Surrogate-model predictions for known or invented materials (not simulated directly):

At the ML model of the study of a defect (r2SCAN, against HSE06's band edges) level, a Zn interstitial (Znᵢ) in ScSe₂ (space group C2/m) (remark: further charges may be stable) shows a defect formation energy for a midgap Fermi level, minimized over the allowed atomic chemical potentials of 1.31 eV. At the ML-r2SCAN with HSE06 band edges level, S vacancy in CaSiAs2S6 (space group P1) (in the growth that favours it most) (remark: further charges may be stable) shows an E_form (E_F at midgap) of 1.32 eV. According to ML-r2SCAN with HSE06 band edges, a Gd antisite on the Sr site (GdSr) in BrGdO₂Sr (space group Cmcm) (in the growth environment that most promotes this defect) (remark: further charges may be stable) has an E_form (E_F at midgap) of -1.39 eV. At the ML-r2SCAN with HSE06 band edges level, C on N's site in AlBN2 (space group I-42d) (in the growth that favours it most) (remark: further charges may be stable) shows an E_form (E_F at midgap) of 1.76 eV. According to ML-r2SCAN with HSE06 band edges, S vacancy in AlZn3In10As3S11 (space group C2) (in the growth that favours it most) (remark: further charges may be stable) has an E_form (E_F at midgap) of 1.13 eV. At the ML-r2SCAN with HSE06 band edges level, Pd on Ba's site in Ba3BiPdF14 (space group C2) (in the growth that favours it most) (remark: further charges may be stable) shows an E_form (E_F at midgap) of 1.47 eV. According to ML-r2SCAN+rVV10 with HSE06 band edges, Sr substituting for Ag (SrAg) in Ag₂BeGeO₄ (space group I-42m) (in the growth environment that most promotes this defect) (remark: further charges may be stable) has an E_form (E_F at midgap) of 1.29 eV. According to ML-r2SCAN with HSE06 band edges, Si substituting for Se (SiSe) in Cu₂Ga₂S₃Se (space group C2) (in the growth environment that most promotes this defect) (remark: further charges may be stable) has an E_form (E_F at midgap) of 2.63 eV. At the ML-r2SCAN with HSE06 band edges level, a La interstitial (Laᵢ) in indium phosphide (space group P6₃mc) (in the growth environment that most promotes this defect) (remark: further charges may be stable) shows an E_form (E_F at midgap) of 3.00 eV. At the ML-r2SCAN with HSE06 band edges level, a Sn antisite on the Sb site (SnSb) in GaO₆SbSn (space group P-31c) (in the growth environment that most promotes this defect) (remark: further charges may be stable) shows an E_form (E_F at midgap) of 1.76 eV. At the ML-r2SCAN with HSE06 band edges level, Zr substituting for La (ZrLa) in CuLaS₂ (space group P2₁/c) (in the growth environment that most promotes this defect) (remark: further charges may be stable) shows an E_form (E_F at midgap) of 1.08 eV. According to ML-r2SCAN with HSE06 band edges, a Si antisite on the Ba site (SiBa) in barium metasilicate (space group I2₁2₁2₁) (in the growth environment that most promotes this defect) (remark: further charges may be stable) has an E_form (E_F at midgap) of 2.62 eV. According to ML-r2SCAN+rVV10 with HSE06 band edges, F substituting for S (FS) in boron disulfide (space group P2₁/c) (in the growth environment that most promotes this defect) (remark: further charges may be stable) has an E_form (E_F at midgap) of 1.60 eV. According to ML-r2SCAN+rVV10 with HSE06 band edges, Al substituting for Mg (AlMg) in BeMg₃Te₄ (space group P-4m2) (in the growth environment that most promotes this defect) (remark: further charges may be stable) has an E_form (E_F at midgap) of 0.14 eV. At the ML-r2SCAN with HSE06 band edges level, an Al interstitial (Alᵢ) in CaS₄Sc₂ (space group Pnma) (in the growth environment that most promotes this defect) (remark: further charges may be stable) shows an E_form (E_F at midgap) of 1.11 eV. According to ML-r2SCAN with HSE06 band edges, Nb on W's site in WMoO6 (space group Amm2) (in the growth that favours it most) (remark: further charges may be stable) has an E_form (E_F at midgap) of 1.45 eV. At the ML model of the study of a defect (r2SCAN, against HSE06's band edges, with one trapped carrier's self-interaction removed) level, Cr substituting for Si (CrSi) in CdMgP₄Si₂ (space group I-4) (remark: further charges may be stable) shows a defect formation energy for a midgap Fermi level, minimized over the allowed atomic chemical potentials of 1.49 eV. At the ML-r2SCAN with HSE06 band edges level, a H interstitial (Hᵢ) in calcium disulfide (space group Pnma) (in the growth environment that most promotes this defect) (remark: further charges may be stable) shows an E_form (E_F at midgap) of 1.46 eV. At the ML model of the study of a defect (r2SCAN, against HSE06's band edges) level, Sr substituting for Ag (SrAg) in Ag₃Cu₃P₂S₈ (space group P1) (remark: further charges may be stable) shows a defect formation energy for a midgap Fermi level, minimized over the allowed atomic chemical potentials of 1.83 eV. According to ML-r2SCAN+rVV10 with HSE06 band edges, a S antisite on the Te site (STe) in Al₃InS₄Te₂ (space group I4₁md) (in the growth environment that most promotes this defect) (remark: further charges may be stable) has an E_form (E_F at midgap) of 0.20 eV. According to ML-r2SCAN+rVV10 with HSE06 band edges, F substituting for Se (FSe) in ordered MgSe₀.₇₅S₀.₂₅ (space group Pmn2₁) (in the growth environment that most promotes this defect) (remark: further charges may be stable) has an E_form (E_F at midgap) of 0.87 eV. According to ML-r2SCAN with HSE06 band edges, Si substituting for Be (SiBe) in B₂Be₂O₅ (space group Imm2) (in the growth environment that most promotes this defect) (remark: further charges may be stable) has an E_form (E_F at midgap) of 2.65 eV. According to ML-r2SCAN+rVV10 with HSE06 band edges, a P antisite on the Ho site (PHo) in CdHoLiP₂ (space group P3m1) (in the growth environment that most promotes this defect) (remark: further charges may be stable) has an E_form (E_F at midgap) of 2.53 eV. According to ML-r2SCAN with HSE06 band edges, F substituting for Se (FSe) in AlLiSc₄Se₈ (space group F-43m) (in the growth environment that most promotes this defect) (remark: further charges may be stable) has an E_form (E_F at midgap) of 0.38 eV. At the ML model of the study of a defect (r2SCAN+rVV10, against HSE06's band edges, with one trapped carrier's self-interaction removed) level, N on Te's site in Zn2TeSe (space group P-4m2) (remark: further charges may be stable) shows a defect formation energy for a midgap Fermi level, minimized over the allowed atomic chemical potentials of 1.46 eV. According to an ML model of the study of a defect (r2SCAN, against HSE06's band edges), Si substituting for S (SiS) in scandium(III) sulfide (space group Fddd) (remark: further charges may be stable) has a defect formation energy for a midgap Fermi level, minimized over the allowed atomic chemical potentials of 2.11 eV. According to ML-r2SCAN with HSE06 band edges, a H interstitial (Hᵢ) in Cd₄Nb₂O₉ (space group P-3c1) (in the growth environment that most promotes this defect) (remark: further charges may be stable) has an E_form (E_F at midgap) of 0.05 eV. At the ML-r2SCAN+rVV10 with HSE06 band edges level, a Mg antisite on the Rh site (MgRh) in MgRh₂Se₄ (space group Fd-3m) (in the growth environment that most promotes this defect) (remark: further charges may be stable) shows an E_form (E_F at midgap) of 0.55 eV. At the ML-r2SCAN with HSE06 band edges level, a Hg vacancy (VHg) in As₄HgMgSn₂ (space group I-4) (in the growth environment that most promotes this defect) (remark: further charges may be stable) shows an E_form (E_F at midgap) of 1.86 eV. According to ML-r2SCAN+rVV10 with HSE06 band edges, Ba on Ge's site in Ba4GeTe3Pt3S9 (space group Cc) (in the growth that favours it most) (remark: further charges may be stable) has an E_form (E_F at midgap) of 3.40 eV. According to ML-r2SCAN+rVV10 with HSE06 band edges, B substituting for Bi (BBi) in potassium bismuth sulfide (space group R-3m) (in the growth environment that most promotes this defect) (remark: further charges may be stable) has an E_form (E_F at midgap) of 1.72 eV. According to ML-r2SCAN+rVV10 with HSE06 band edges, interstitial K in KCuMoS4 (space group I-4) (in the growth that favours it most) (remark: further charges may be stable) has an E_form (E_F at midgap) of 1.30 eV.